Machine-learned estimates follow: all values approximate what the named method would give, and none is a calculation or measurement. Some random noise has been added.

For the Eb (neutral pair from neutral constituents, positive if bound) of F on O's site next to interstitial Li in bixbyite In2O3 (Ia-3), estimated HSE yields -0.1 eV.
For the As-Cu pair (As_O–Cu_Hf) in m-hafnium oxide, we find the estimated HSE pairing energy (neutral pair from neutral constituents, positive means attraction) to be 3.9 eV.
In the case of a Ti–Al defect pair (Ti_i–Al_i) in GaSb, the binding energy of the complex for neutral defects (positive means attraction) from estimated HSE is 1.04 eV.
The predicted pair binding energy (energy of the isolated neutral defects minus that of the neutral pair) for the nearest-neighbour pair of a single P atom replacing W and Cd on the W sublattice in 1L WS₂, using estimated HSE, is about 1.6 eV.
